These calculated values have been blurred a little, so none is exact

Formula	Space group	Case	Method	Remark	Result
wurtzite GaN	P6₃mc	magnesium-on-gallium substitution paired with a manganese-on-gallium substitution	approximate HSE06	-	binding energy of the complex for Fermi level at the valence band maximum (> 0 is attractive) 0.9 eV
h-BN	P6₃/mmc	nitrogen-on-boron antisite paired with a boron monovacancy	approximate HSE06	v_B can rearrange into a lower defect	binding energy of the complex for neutral defects (> 0 is attractive) 3.03 eV
2H-WSe₂	P6₃/mmc	nitrogen-on-selenium substitution paired with a nitrogen-on-selenium substitution	approximate HSE06	-	binding energy of the complex for neutral defects (> 0 is attractive) 0.21 eV
ferroelectric orthorhombic HfO₂	-	lanthanum-on-hafnium substitution paired with a nitrogen-on-oxygen substitution	approximate HSE06	-	binding energy of the complex for La_{Hf}⁻¹ + N_{O}⁺² ⇌ (La_{Hf}-N_{O})⁺¹ (> 0 is attractive) 0.51 eV
4H-SiC	P6₃mc	boron-on-silicon substitution paired with a magnesium-on-silicon substitution	approximate HSE06	B_Si–Mg_Si can rearrange into a lower defect	binding energy of the complex for Fermi level at the valence band maximum (> 0 is attractive) 0.68 eV
alpha-Al₂O₃	R3̄c	carbon-on-oxygen substitution paired with a silicon-on-aluminum substitution	approximate HSE06	-	binding energy of the complex for C_{O}⁻² + Si_{Al}⁺¹ ⇌ (C_{O}-Si_{Al})⁻¹ (> 0 is attractive) 1.85 eV
HfZrO₄	Pc	magnesium-on-hafnium substitution paired with an yttrium-on-zirconium substitution, ordered alloy	approximate HSE06	the host may rearrange around Mg_Hf–Y_Zr(+1); the host may rearrange around Mg_Hf(+1); a lower state of Mg_Hf(+1) may be missing	binding energy of the complex for Mg_{Hf}⁺¹ + Y_{Zr}⁰ ⇌ (Mg_{Hf}-Y_{Zr})⁺¹ (> 0 is attractive) 0.94 eV
diamond cubic Si	-	substitutional carbon paired with chlorine at an interstitial site	approximate HSE06	the host may rearrange around C_Si–Cl_i(0)	binding energy of the complex for C_{Si}⁰ + Clᵢ⁰ ⇌ (C_{Si}-Clᵢ)⁰ (> 0 is attractive) 0.67 eV
beta-Ga2O3	C2/m	Li on Ga's site next to Li on Ga's site	approximate HSE06	the host may rearrange around Li_Ga–Li_Ga(+2)	binding energy of the complex for Fermi level at the host's own trapped hole's level (> 0 is attractive) 1.7 eV
low quartz (SiO₂)	-	boron-on-silicon substitution paired with potassium at an interstitial site	approximate HSE06	-	binding energy of the complex for neutral defects (> 0 is attractive) 7.05 eV
wurtzite AlN	P63mc	Zn on Al's site next to a vacancy of Al	approximate HSE06	Zn_Al–v_Al(+1) can rearrange into a lower defect; Zn_Al–v_Al can rearrange into a lower defect; v_Al can rearrange into a lower defect	binding energy of the complex for Zn_{Al}⁰ + V_{Al}⁺¹ ⇌ (Zn_{Al}-V_{Al})⁺¹ (> 0 is attractive) 0.13 eV
diamond-cubic Ge	Fd-3m	Al on Ge's site next to P on Ge's site	approximate HSE06	-	binding energy of the complex for Fermi level at the valence band maximum (> 0 is attractive) 0.83 eV